| compound | space group | system | theory | remark | ionization energy [eV] |
|---|---|---|---|---|---|
| Zn2Pt3O8 | P4332 | (210) surface | ML-r2SCAN | - | 5.9 |
| trigonal BeGaP₃Si | P3₁ | (101̄0) face | ML-r²SCAN+rVV10 | - | 5.6 |
| monoclinic F₇PbYb | P2₁ | (203) face | ML-r²SCAN+U | - | 9.3 |
| orthorhombic N₄SeSnTa₂ | Cmcm | (221) face | ML-r2SCAN | - | 5.6 |
| LiGaSe2 | Pna21 | (201) surface | ML-r²SCAN+rVV10 | - | 5.9 |
| triclinic O₁₃Ta₂Te₄ | P1̄ | (011̄) face | ML-r2SCAN | - | 6.6 |
| triclinic BKO₈P₂Zn | P1̄ | (001) face | ML-r2SCAN | - | 6.9 |
| MgSi2(PO4)2 | P21/c | (100) surface | ML-r²SCAN+U | - | 7.1 |
| rhombohedral O₈Pt₃Sr₂ | R3̄m | (0001) face | ML-r2SCAN | - | 2.0 |
| orthorhombic FeLuO₃ | Pnma | (121) face | ML-r²SCAN+U | - | 6.0 |
| NaSc2PS2 | P-3m1 | (0001) surface | ML-r2SCAN | - | 2.0 |
| orthorhombic Cs₂Cu₂STe | Pmmn | (102) face | ML-r2SCAN | - | 3.4 |
| cubic Mg₄N₁₂OP₆ | I4̄3m | (100) face | ML-r2SCAN | - | 5.0 |
| rhombohedral As₂Po₂Te | R3̄m | (0001) face | ML-r²SCAN+rVV10 | - | 4.9 |
| K3LaO3 | I-43m | (100) surface | ML-r2SCAN | - | 2.4 |
| trigonal Ba₅O₉Pt₂ | P321 | (101̄0) face | ML-r2SCAN | - | 2.6 |
| ScAlSb2 | Pmc21 | (010) surface | ML-r²SCAN+rVV10 | - | 4.9 |
| cubic AlN | Fm3̄m | (100) face | ML-r²SCAN+U | - | 4.9 |
| monoclinic GePSe | C2/m | (100) face | ML-r²SCAN+rVV10 | - | 5.1 |
| Cd4SiTe6 | Cc | (10-1) surface | ML-r²SCAN+rVV10 | - | 5.3 |
| cubic F₆SrZr | Fm3̄m | (100) face | ML-r2SCAN | - | 9.6 |
| orthorhombic AsBiMg₂O₆ | Cmcm | (110) face | ML-PBEsol | - | 6.1 |
| monoclinic CsO₆SbU | P2₁/c | (100) face | ML-r2SCAN | - | 4.7 |
| hexagonal KO₃Sm | P6₃22 | (0001) face | ML-r2SCAN | 4f levels left out | 2.7 |
| monoclinic C₁₂F₁₀P₂ | C2/c | (100) face | ML-r²SCAN+rVV10 | - | 6.5 |
| orthorhombic BO₆Si₂V | Pna2₁ | (100) face | ML-r2SCAN | - | 5.2 |
| tetragonal Be₂GaN₄P | I4̄2m | (102) face | ML-r²SCAN+rVV10 | - | 5.8 |
| monoclinic CuGa₂PS₆ | C2/m | (021) face | ML-r2SCAN | - | 5.7 |
| MgCl2 | Pbca | (121) surface | ML-r2SCAN | - | 8.0 |
| orthorhombic BiCs₂Pd | Cmme | (001) face | ML-r2SCAN | - | 1.7 |
| tetragonal In₂S₄Se | P4₂/mcm | (001) face | ML-r2SCAN | - | 5.9 |
| orthorhombic RbSTl | Pnma | (101) face | ML-PBEsol | - | 3.2 |